Rough figures, taken from calculations and perturbed at random

According to approximate HSE06, interstitial Co diffusion in zinc blende BN (charge state 0, unpaired electrons: 1) has a migration barrier for 3D percolation of 0.8 eV.

According to approximate r2SCAN, diffusion of Zn-site Na via Zn vacancies in wurtzite ZnO (charge state -3) (remark: The guest and the vacancy have formal charges of one sign, so they may repel, and be kept together only by the definition) has an Em in the (0 0 1) plane of 1.37 eV.

At the approximate r2SCAN level, interstitial F diffusion in zircon-type ZrSiO4 (charge state -1) shows a migration barrier height along [0 0 1] of 0.3 eV.

At the approximate r2SCAN level, Ru migration by the interstitial mechanism in HfO2 (space group Pca21) (polar orthorhombic, charge +2) shows a migration barrier height along [0 0 1] of 3.45 eV.

At the approximate r2SCAN level, interstitial B diffusion in fluorite-type NiSi2 shows an Em (along [1 0 0] and possibly other directions) of 0.3 eV.

According to approximate HSE06, interstitial Mn diffusion in corundum Al2O3 (charge state +1) (remark: At the highest saddle the closed shell isn't the lowest electronic state; If the spin changes on the way, to 4 unpaired electrons, the barrier in r2SCAN could be as low as 2.69 eV; If the spin changes on the way, to 4 unpaired electrons, the barrier in HSE06 could be as low as 2.47 eV; If the spin changes on the way, to 2 unpaired electrons, the barrier in r2SCAN in the smaller cell could be as low as 3.43 eV) has an Em in the (0 0 1) plane of 4.15 eV.

According to approximate r2SCAN, Fe migration by the interstitial mechanism in C (space group Fd-3m) (diamond-cubic, charge +1, unpaired electrons: 1) has a migration barrier for 3D percolation of 2.04 eV.

According to approximate HSE06, Pt migration by the interstitial mechanism in InP (space group F-43m) (zinc-blende, charge 0) has a migration barrier for 3D percolation of 1.22 eV.

According to approximate HSE06, interstitial F diffusion in bixbyite In2O3 (charge state -1) has a migration barrier for 3D percolation of 1.72 eV.

At the approximate HSE06 level, interstitial Sb diffusion in zircon-type HfSiO4 (charge state -1) shows a migration barrier height along [0 0 1] of 0.36 eV.

At the approximate r2SCAN level, F migration by the interstitial mechanism in TaC (space group Fm-3m) (rock-salt) shows a migration barrier for 3D percolation of 1.14 eV.

At the approximate r2SCAN level, As migration by the interstitial mechanism in SnO2 (space group P42/mnm) (rutile, charge +5) shows a migration barrier height along [0 0 1] of 0.83 eV.

According to approximate r2SCAN, interstitial Au diffusion in monoclinic ZrO2 (charge state +3) has an Em in the (1 0 0) plane of 4.15 eV.

At the approximate r2SCAN level, interstitial B diffusion in bcc Nb shows a migration barrier for 3D percolation of 1.35 eV.

At the approximate r2SCAN level, Au migration by the vacancy mechanism in Ir (space group Fm-3m) (fcc, on Ir's site, paired with a vacancy of Ir) shows a migration barrier for 3D percolation of 2.56 eV.

According to approximate r2SCAN, interstitial Mn diffusion in wurtzite AlN (charge state +2, unpaired electrons: 5) has an Em in the (0 0 1) plane of 1.41 eV.

According to approximate r2SCAN, diffusion of Ti-site Si via Ti vacancies in rutile TiO2 (charge state -4) has a migration barrier for 3D percolation of 1.45 eV.

According to approximate r2SCAN, interstitial In diffusion in orthorhombic Si2N2O (charge state +1) has a migration barrier height along [0 0 1] of 0.8 eV.

At the approximate HSE06 level, Pt migration by the interstitial mechanism in SnO (space group P4/nmm) (tetragonal, charge 0) shows an Em in the (0 0 1) plane of 0.59 eV.

At the approximate r2SCAN level, interstitial Cl diffusion in fluorite-type CaF2 (charge state -1) (remark: In r2SCAN a form with the displaced host atom further from the guest, or the host further rearranged, lies up to 0.5 eV below the lowest compact form; The lowest form's or the saddle's largest moves, in the smaller cell and then in HSE06, add up to over 0.8 Å, so HSE06's value is less sure) shows a migration barrier for 3D percolation of 0.25 eV.

At the approximate r2SCAN level, interstitial Ga diffusion in rutile GeO2 (charge state +3) shows a migration barrier height along [0 0 1] of 0.09 eV.

At the approximate r2SCAN level, diffusion of Ga-site Sc via Ga vacancies in β-Ga2O3 (charge state -3) (remark: r2SCAN's barrier changed by -0.47 eV from the smaller supercell to the larger, so it may not be converged in the cell's size) shows a migration barrier height along [0 1 0] of 2.13 eV.

According to approximate r2SCAN, B migration by the vacancy mechanism in NiSi (space group Pnma) (orthorhombic, on Si's site, paired with a vacancy of Si) has a migration barrier height along [0 1 0] of 0.71 eV.

At the approximate r2SCAN level, diffusion of Cu-site Si via Cu vacancies in fcc Cu shows a migration barrier for 3D percolation of 0.97 eV.